Approximate values from a learned model for materials that may not exist.

Task: estimate the ML model of the study of a defect (r2SCAN, against HSE06's band edges) result for interstitial H in YBiO3 (R3c) (remark: further charges may be stable).
Answer: defect formation energy E_f (E_F at midgap, most favorable chemical potentials) 0.7 eV

Q: What does an ML model of the study of a defect (r2SCAN, against HSE06's band edges, with one trapped carrier's self-interaction removed) give for Pr_i in Pr16CrGa7O36 (P1) (remark: further charges may be stable)?
A: The defect formation energy E_f (E_F at midgap, most favorable chemical potentials) is 5.2 eV.

Task: estimate the ML model of the study of a defect (r2SCAN, against HSE06's band edges) result for Li_Zn in ZnGeP2 (I-42d) (remark: further charges may be stable).
Answer: defect formation energy E_f (E_F at midgap, most favorable chemical potentials) 0.3 eV

Task: estimate the ML-r2SCAN with HSE06 band edges result for O_As in Ga5As3S3 (Pmm2) (in the growth limit that most favours this defect) (remark: further charges may be stable).
Answer: formation energy with the Fermi level at midgap 1.9 eV

Q: What does ML-r2SCAN with HSE06 band edges give for H_i in Be3WO6 (R-3) (in the growth limit that most favours this defect) (remark: further charges may be stable)?
A: The formation energy with the Fermi level at midgap is -0.2 eV.

Q: What does ML-r2SCAN with HSE06 band edges give for As_N in Ba3Ir(CN)3 (P63/m) (in the growth limit that most favours this defect) (remark: further charges may be stable)?
A: The formation energy with the Fermi level at midgap is 1.9 eV.

Task: estimate the ML-r2SCAN+rVV10 with HSE06 band edges result for Tl_Cd in ordered Cd0.5Zn0.5Te (Cm) (in the growth limit that most favours this defect) (remark: further charges may be stable).
Answer: formation energy with the Fermi level at midgap 0.7 eV

Q: What does an ML model of the study of a defect (r2SCAN, against HSE06's band edges) give for N_O in ScTaO4 (Cmmm) (remark: further charges may be stable)?
A: The defect formation energy E_f (E_F at midgap, most favorable chemical potentials) is 1.8 eV.

Task: estimate the ML-r2SCAN with HSE06 band edges result for N on O's site in Na2Si2O5 (I4/m) (in the growth that favours it most) (remark: further charges may be stable).
Answer: formation energy with the Fermi level at midgap 1.7 eV

Q: What does ML-r2SCAN with HSE06 band edges give for a vanadium dopant on a Si site in AgCuCdSiSe4 (I-4) (in the growth limit that most favours this defect) (remark: further charges may be stable)?
A: The formation energy with the Fermi level at midgap is 1.0 eV.

Task: estimate the ML-r2SCAN with HSE06 band edges result for Cl_O in NaNbO3 (Cc) (in the growth limit that most favours this defect) (remark: further charges may be stable).
Answer: formation energy with the Fermi level at midgap 0.4 eV

Q: What does ML-r2SCAN+rVV10 with HSE06 band edges give for Te vacancy in Mg3CdTe4 (P-43m) (in the growth that favours it most) (remark: further charges may be stable)?
A: The formation energy with the Fermi level at midgap is 2.5 eV.

Task: estimate the ML-r2SCAN with HSE06 band edges result for Pt vacancy in CsPt2S3 (R-3m) (in the growth that favours it most) (remark: further charges may be stable).
Answer: formation energy with the Fermi level at midgap 1.4 eV

Q: What does ML-r2SCAN with HSE06 band edges give for Mn_Zn in La3ZnAlS7 (P63) (in the growth limit that most favours this defect) (remark: further charges may be stable)?
A: The formation energy with the Fermi level at midgap is -0.1 eV.

Task: estimate the ML-r2SCAN+rVV10 with HSE06 band edges result for V_Zr in Li2Cu2ZrSe4 (I-42m) (in the growth limit that most favours this defect) (remark: further charges may be stable).
Answer: formation energy with the Fermi level at midgap 1.6 eV

Task: estimate the ML-r2SCAN with HSE06 band edges result for Si_O in LuTaO4 (I41/a) (in the growth limit that most favours this defect) (remark: further charges may be stable).
Answer: formation energy with the Fermi level at midgap 3.3 eV

Task: estimate the ML-r2SCAN+rVV10 with HSE06 band edges result for O_Te in ordered TeSe0.5S1.5At2 (R3m) (in the growth limit that most favours this defect) (remark: further charges may be stable).
Answer: formation energy with the Fermi level at midgap 1.5 eV

Task: estimate the ML-r2SCAN+rVV10 with HSE06 band edges result for Cr_Si in SrMnSiS4 (P21/m) (in the growth limit that most favours this defect) (remark: further charges may be stable).
Answer: formation energy with the Fermi level at midgap 0.9 eV

Q: What does ML-r2SCAN with HSE06 band edges give for Sn_Bi in half-Heusler ZrCoBi (in the growth limit that most favours this defect) (remark: further charges may be stable)?
A: The formation energy with the Fermi level at midgap is -0.2 eV.

Q: What does ML-r2SCAN+rVV10 with HSE06 band edges give for N on S's site in Sb2AsS2 (C2/m) (in the growth that favours it most) (remark: further charges may be stable)?
A: The formation energy with the Fermi level at midgap is 2.0 eV.

Task: estimate the ML model of the study of a defect (r2SCAN, against HSE06's band edges) result for P_O in Mg3V2O8 (Cmce) (remark: further charges may be stable).
Answer: defect formation energy E_f (E_F at midgap, most favorable chemical potentials) 4.9 eV

Q: What does ML-r2SCAN with HSE06 band edges give for P on Si's site in Ga2Si2O7 (P21/c) (in the growth that favours it most) (remark: further charges may be stable)?
A: The formation energy with the Fermi level at midgap is -0.5 eV.

Q: What does ML-r2SCAN+rVV10 with HSE06 band edges give for Se_Te in Y2TeSe2 (Immm) (in the growth limit that most favours this defect) (remark: further charges may be stable)?
A: The formation energy with the Fermi level at midgap is 0.1 eV.

Task: estimate the ML-r2SCAN with HSE06 band edges result for Ga_Be in Be4GaAg2BiS8 (P-1) (in the growth limit that most favours this defect) (remark: further charges may be stable).
Answer: formation energy with the Fermi level at midgap 0.3 eV